Machine-learning estimates for known or invented materials:

Ba2Mg(BO3)2 (space group R-3m, rhombohedral), Co atom occupying a Mg lattice site
functional: ML-DD-RSH-CAM
remark: further charges may be stable
transition level above valence band (0/-1): 5.81 eV

melt-quenched amorphous 44.9La2O3-34.8SrO-20.3ZrO2 (mol%)
functional: ML-r²SCAN+rVV10
remark: a learned potential made the glass
Young's modulus: 74 GPa

melt-quenched amorphous Al0.78Si0.22O1.171N0.293
functional: an ML model of a learned potential
density: 2.88 g/cm³

In0.125Al0.625Ga0.25N/CdZnO (Cd fraction 0.0625) interface on a (0001) AlN substrate
functional: ML-HSE06 + spin-orbit coupling
remark: this method failed a lab check
electron barrier from the first layer into the second: -0.86 eV

melt-quenched amorphous Si0.74Sr0.22Mg0.04O1.059N0.454
functional: ML-HSE06 hybrid DFT
remark: a learned potential made the glass
predicted gap with tail states: 4.36 eV

melt-quenched amorphous 39.9Nb2O5-60.1SiO2 (mol%)
functional: ML-r²SCAN+rVV10
remark: a learned potential made the glass
Young's modulus: 59 GPa

La2PdRuO6 (space group P21/c)
functional: ML-r²SCAN+U and HSE06
electronic permittivity: 6.53

SrGeO3/K0.5Na0.5SbO3 interface on a (001) KTa0.5Nb0.5O3 substrate
functional: an ML model of a dielectric-dependent hybrid + spin-orbit coupling
remark: this method failed a lab check
hole barrier from the first layer into the second: 0.70 eV